These calculated values have been blurred a little, so none is exact.

System: TiSi(110) [Pnma]/MoSe2(0001) [P63/mmc] (remark: this method failed a lab check: work of separation); functional: approximate r2SCAN+rVV10; W_sep: about 1.18 J/m^2.
In the approximate r2SCAN+rVV10 description of GeTe(110) [Fm-3m]/BN(110) [F-43m], the W_sep is 0.36 J/m^2.
Approximate r2SCAN+rVV10 puts the W_sep for Fd-3m PrMg2(111) on Fm-3m AcH2(111) at about 1.4 J/m^2.
The entry for Pt2Si(112) [I4/mmm]/InGaP2(112) [P-4m2] [zincblende (110)] (remark: this method failed a lab check: work of separation) records the approximate r2SCAN+rVV10 W_sep as 2.02 J/m^2.
